* P63/m Si3N4(10-10) on I-4 BPO4(100): ML-r2SCAN+rVV10 with HSE06 band edges VBM of the film relative to the substrate 3.7 eV